# Output of a DFT surrogate for possibly hypothetical materials (not calculations)

We ran ML-DFT (r2SCAN) on InPt$_3$Cu$_2$ (space group P-4m2, #115) and found that its longitudinal wave velocity is 4.1 km s⁻¹.